Machine-learning estimates for known or invented materials (not simulated directly).

ML-DFT-r2SCAN run on AgAu13 (space group #12) finished: VLT (10 nm film) = 59 %